Predictions of a model fitted to DFT for possibly hypothetical materials (not calculations)

With ML-HSE06 hybrid DFT, we obtain for the (110) face of SrMn3P3O12 in Imma (from the bulk band edges) an IP of 6.44 eV. Calculations on TiAl3(101) on a hexagonal YN(0001)B substrate, fit 2 with ML-r²SCAN+rVV10 (remark: this method failed a lab check) yield a W_sep of 2.59 J/m^2. With ML-r²SCAN+rVV10, we obtain for the (0001) face of Ta2Zr3Ge3 in P63/mcm an electron work function of 3.71 eV. Calculations on the (20-1) surface of VFe4S4 in Pm with ML-r2SCAN meta-GGA yield a surface energy γ of 0.41 J/m^2.